Machine-learning estimates, not calculations

According to ML-r2SCAN, indium diffusing interstitially in bulk 2H-tungsten disulphide (3+ charge state) has a migration barrier of 1.18 eV.
According to estimated r2SCAN, arsenic diffusing interstitially in monoclinic zirconium oxide (3+ charge state) has a migration barrier of 2.6 eV.
At the ML-estimated r2SCAN level, Ru migration by the interstitial mechanism in SiC (F-43m) (3C, charge 0) shows a migration barrier of 2.22 eV.
According to ML-estimated r2SCAN, Si migration by the interstitial mechanism in GaP (F-43m) (zinc-blende, charge +2) has a migration barrier of 1.19 eV.